formula & method & free energy of grain boundary segregation [eV] \\
\hline
Al host with Re solute at T = 750 K & ML-DFT (r2SCAN) & -0.29 \\